ML-r2SCAN gives Ca2 Gd2 O5 [P6$_3$/mmc, No. 194] a distance to the next valence band of its spin of 0.080 eV.
ML-r2SCAN gives FrRu(TeO4)2 [P-6] a distance to the next valence band of its spin of 0.134 eV.
ML-r2SCAN gives Cu1 F23 In3 Mg1 Sb2 Sr2 [P$\bar{1}$, No. 2] a distance to the next valence band of its spin of 0.478 eV.
ML-r2SCAN+rVV10 gives Fr2OsBr6 [Ama2] a distance to the next valence band of its spin of 0.390 eV.